# Estimates from a network trained on simulations

## Al₃La₂N₅ (space group C2)
ML-r²SCAN results
predicted least direct gap: 2.40 eV

## SnInCl₃ (space group R3c)
ML-HSE06 results
predicted least direct gap: 3.73 eV

## BiLi₇S₂ (space group I4₁/amd)
ML-HSE06 results
predicted least direct gap: 1.99 eV

## Sr7CaPt2O12 (space group R32)
ML-r²SCAN results
predicted least direct gap: 2.79 eV

## CdCa₂BaO₄ (space group Cmmm)
ML-HSE06 results
predicted least direct gap: 3.73 eV

## CuCoO₅P (space group P1̄)
ML-HSE06 results
predicted least direct gap: 3.11 eV

## Ca3CdZnAs2S2 (space group R-3m)
ML-HSE06 results
predicted least direct gap: 1.71 eV

## Cd3In2Te3O12 (space group P63/m)
ML-HSE06 results
predicted least direct gap: 4.19 eV

## NbCaPoO₆ (space group C2)
ML-HSE06 results
predicted least direct gap: 1.99 eV

## Os₄Co₄SrRa₃O₂₄ (space group P312)
ML-r2SCAN+U results
predicted least direct gap: 0.59 eV

## Li2BiTaO6 (space group P2/c)
ML-HSE06 results
predicted least direct gap: 3.26 eV

## BaHgTe2 (space group Pa-3)
ML-r2SCAN+rVV10 results
predicted least direct gap: 1.25 eV

## ScInBr2 (space group I-42d)
ML-HSE06+D3 results
predicted least direct gap: 2.02 eV

## Zn₃Fr₂SiF₁₂ (space group R3̄m)
ML-r2SCAN+U results
predicted least direct gap: 5.56 eV

## Lu3Re5O22 (space group R-3)
ML-r2SCAN0 results
predicted least direct gap: 6.58 eV

## As28H46Ru (space group P-1)
ML-r2SCAN+rVV10 results
predicted least direct gap: 1.49 eV

## Hf₂MgSrS₆ (space group C2/m)
ML-r²SCAN results
predicted least direct gap: 2.49 eV

## VFeCuO₅ (space group Cmc2₁)
ML-r2SCAN+U results
predicted least direct gap: 1.78 eV

## NbGaO₄ (space group I4₁md)
ML-HSE06 results
predicted least direct gap: 3.56 eV

## Mo₃IrO₈ (space group P6₃mc)
ML-HSE06 results
predicted least direct gap: 1.48 eV

## BiMnSrF (space group P4/nmm)
ML-r²SCAN results
predicted least direct gap: 1.18 eV

## O₂₆H₁₀Au₄S₄ (space group P1̄)
ML-HSE06 results
predicted least direct gap: 2.80 eV

## Zn₉Gd₆Cs₂O₁₉ (space group P1̄)
ML-r²SCAN results
predicted least direct gap: 2.69 eV

## AgCaF₆ (space group P1̄)
ML-r²SCAN results
predicted least direct gap: 0.73 eV